Formula; Theory; Remark; Density [g/cm³]
a-Ge23Sb17Te10S50; ML-r2SCAN+rVV10; a learned potential made the glass; 3.87
amorphous 42.9B2O3·57.1CaO; ML-r2SCAN+rVV10; a learned potential made the glass; 2.63
amorphous Ge23Sb15Se48Te14; ML-r2SCAN+rVV10; a learned potential made the glass; 4.85
a-(La2O3)0.57(Lu2O3)0.43; ML-r2SCAN+rVV10; a learned potential made the glass; 7.39
Ti64Ta21Nb15 metallic glass; ML-DFT-r2SCAN; a learned potential made the glass; 7.75
a-Ge87Si13; ML-r2SCAN+rVV10; a learned potential made the glass; 5.15
a-Ag17Te83; ML-r2SCAN+rVV10; a learned potential made the glass; 6.43
amorphous In61As23Ga16 oxide; ML-r2SCAN+rVV10; a learned potential made the glass; 6.09
amorphous 61.5Ta2O5·36.1HfO2·2.5Y2O3; ML-r2SCAN+rVV10; a learned potential made the glass; 7.90
amorphous 42.5La2O3·42.5HfO2·15Nb2O5; ML-r2SCAN+rVV10; a learned potential made the glass; 6.74
Zr88Hf12 metallic glass; ML-r2SCAN+rVV10; a learned potential made the glass; 7.28
amorphous Sn64Si17Zn10Ga9 oxide; ML-r2SCAN+rVV10; a learned potential made the glass; 5.68
amorphous W22Sb22S35Te21; ML-r2SCAN+rVV10; a learned potential made the glass; 6.27
a-In27Sn8Se65; ML-r2SCAN+rVV10; a learned potential made the glass; 5.42
amorphous Si20Sb25As24Se31; ML-r2SCAN+rVV10; a learned potential made the glass; 4.47
a-Ga5Sb88Te7; ML-r2SCAN+rVV10; a learned potential made the glass; 6.04
amorphous 69.3SrO·24.8B2O3·5.9P2O5; ML-r2SCAN+rVV10; a learned potential made the glass; 3.76
amorphous 50ZnO·21.7TeO2·19.6SnO2·8.7In2O3; ML-r2SCAN+rVV10; a learned potential made the glass; 6.04
amorphous 40Ta2O5·36La2O3·24Y2O3; ML-r2SCAN+rVV10; a learned potential made the glass; 6.92
a-As11Sb27Se62; ML-r2SCAN+rVV10; a learned potential made the glass; 5.00
amorphous 73.6ZrO2·22.8ZnO·3.6P2O5; ML-r2SCAN+rVV10; a learned potential made the glass; 5.29
amorphous Al50Hf23Zr18Y9 oxynitride with 46% N; ML-r2SCAN+rVV10; a learned potential made the glass; 5.63
amorphous Al50Y35Ta15 oxide; ML-r2SCAN+rVV10; a learned potential made the glass; 4.98
amorphous Si54Zr23Ta23 oxide; ML-r2SCAN+rVV10; a learned potential made the glass; 4.13